These notes report only estimates from a machine-learned model of what the named methods would give, not calculations or measurements. Some random noise has been added.

Method: ML-predicted HSE06; property: defect-pair binding energy (all species neutral, positive for attraction); structure: the first-neighbour pair formed by a vacant Zr site and B at a site normally held by Hf in Hf0.5Zr0.5O2 in hafnia's polar orthorhombic form, with Hf and Zr in alternate (001) planes; value: -0.56 eV.
ML-predicted HSE06 puts the pair binding energy for a defect pair in rutile TiO2 with H on the O sublattice next to an interstitial Na atom (remark: all defects neutral) at 1.7 eV.
Based on ML-predicted HSE06, the binding energy (energy released when two neutral defects form a neutral pair) for monolayer MoS2 with the As_Mo substitutional defect sitting right next to a single Cl atom replacing S is estimated at 2.4 eV.
Question: For Sb at a site normally held by N as a nearest neighbour of substitutional Au on the Al site in wurtzite AlN, what is the pair binding strength (energy by which the neutral pair lies below its separate neutral constituents) in ML-predicted HSE06? Answer: about 2.6 eV.
Question: For the S adatom paired with the Au adatom at nearest-neighbour distance in monolayer WS2, what is the binding energy (energy released when two neutral defects form a neutral pair) in ML-predicted HSE06? Answer: 1.7 eV.
The value we adopt for the ML-predicted HSE06 binding energy (cost of moving the two defects far apart, all species neutral) of cuprite Cu2O containing a vacancy left by a missing O atom and the S_i defect as nearest neighbours is 3.36 eV.
With exchange and correlation described by ML-predicted HSE06, the neutral-pair binding energy (positive when the pair is more stable than its separate neutral parts) for bulk hexagonal BN with an extra Al atom between lattice sites sitting right next to substitutional Si on the B site is 3.3 eV.
[ML-predicted HSE06] The association energy (energy released on pairing, with all species neutral) for the Zr interstitial and a single Al atom replacing B side by side in BN (P63/mmc) is 2.10 eV.
If ML-predicted HSE06 is used for the nearest-neighbour pair of the S_i defect and a single F interstitial in GaN, the resulting pairing energy (isolated neutral defects minus neutral pair, positive if bound) is about 2.0 eV.
In the case of the first-neighbour pair formed by interstitial Mn and In on the Ga sublattice in zinc-blende GaSb, the binding energy (neutral pair relative to its separate neutral parts, positive if bound) from ML-predicted HSE06 is about 0.4 eV.
For reference, the ML-predicted HSE06 neutral binding energy (referenced to the two isolated neutral defects, positive if pairing is favoured) for a pair of adjacent defects in bixbyite Y2O3 comprising the Zn-on-Y substitution and interstitial vanadium is about 6.1 eV.
With the ML-predicted HSE06 functional, the pair binding strength (energy by which the neutral pair lies below its separate neutral constituents) for the nearest-neighbour pair of a single Mo vacancy and a single C adatom in monolayer MoS2 works out to 2.1 eV.
Property: defect-pair binding energy; system: zinc-blende GaSb containing Pd occupying one Ga site and P on the Ga sublattice as nearest neighbours (remark: all defects neutral); ML-predicted HSE06 value: 0.9 eV.
What does ML-predicted HSE06 give for the binding energy of N substituting for O in the first coordination shell of the Fe_i defect in rutile TiO2 (remark: all defects neutral)? 3.16 eV.
Applied to a single Au interstitial next to La on the Ga sublattice in β-Ga2O3 (remark: all defects neutral), ML-predicted HSE06 gives the binding energy as about 0.44 eV.
The ML-predicted HSE06 functional places the neutral-pair binding energy (positive when the pair is more stable than its separate neutral parts) for an interstitial F atom adjacent to an interstitial Zr atom in rutile GeO2 at 4.7 eV.
At the ML-predicted HSE06 level, the defect-defect binding energy for one Cl atom in place of a host O atom and one O atom in an interstitial position side by side in wurtzite ZnO (remark: all defects neutral) is 1.0 eV.
The ML-predicted HSE06 functional places the defect-pair binding energy for S on the N sublattice directly beside O occupying one N site in β-Si3N4 (remark: all defects neutral) at about 1.7 eV.
